Machine-learning estimates, not calculations

Compound	Functional	Remark	Work of separation [J/m²]
P-6m2 WC(10-10) on C2/m Ga4GeO8(001)	surrogate r2SCAN+rVV10	this method failed a lab check: work of separation	1.34
HgCdO2(010) on top of CsCuO(110)	surrogate r2SCAN+rVV10	-	0.5
Nb3Si2(100) on top of Nb4N5(001)	surrogate r2SCAN+rVV10	-	3.22
Nb3B4(001) on top of PbTe(100)	surrogate r2SCAN+rVV10	this method failed a lab check: work of separation	2.1
P21/c LaTaO4(100) on P-43m Cu3NbSe4(110)	surrogate r2SCAN+rVV10	-	0.76
Nb3B2(100) on top of hexagonal CdS(11-20)	surrogate r2SCAN+rVV10	this method failed a lab check: work of separation	2.16
WSi2(001) on top of hexagonal C(0001)	surrogate r2SCAN+rVV10	-	0.5
Bi(0001)–CoSi(001) interface	surrogate r2SCAN+rVV10	this method has passed no lab check, and failed one on pairs that react	1.02